Compound & Space group & Method & Bandgap difference (lowest direct − fundamental, DD-r2SCANH) [eV] \\
\hline
SrMg2As2 & P-3m1 & ML-DD-r²SCANH with spin-orbit coupling & 0.514 \\
monoclinic ZrMo$_{2}$O$_{8}$ & C2/c & ML-DD-r²SCANH with spin-orbit coupling & 0.063 \\
Ba$_{3}$Ga$_{3}$NbSi$_{2}$O$_{14}$ & P321 & ML-DD-r²SCANH with spin-orbit coupling & 0.086 \\
GaGeSe$_{3}$ & P$\bar{3}$1m & ML-DD-r²SCANH with spin-orbit coupling & 0.371 \\
Zn$_{3}$LaN$_{3}$ & P6$_{3}$/mmc & ML-DD-r²SCANH with spin-orbit coupling & 0.001 \\
Zr$_{2}$SN$_{2}$ & P1 & ML-DD-r²SCANH & 0.300 \\
Na$_{2}$BeSnS$_{4}$ & I$\bar{4}$2m & ML-DD-r²SCANH with spin-orbit coupling & 0.012 \\
ZnMnTe$_{2}$ & P6$_{3}$/mmc & ML-DD-r²SCANH with spin-orbit coupling & 0.201 \\
HfOs2 & Pnma & ML-DD-r²SCANH with spin-orbit coupling & 0.086 \\
In$_{3}$ScO$_{6}$ & R$\bar{3}$ & ML-DD-r²SCANH with spin-orbit coupling & 0.087 \\
Ba$_{3}$AlAs$_{3}$ & Pnma & ML-DD-r²SCANH with spin-orbit coupling & 0.012 \\
SrScSiAlO$_{6}$ & P$\bar{1}$ & ML-DD-r²SCANH with spin-orbit coupling & 0.036 \\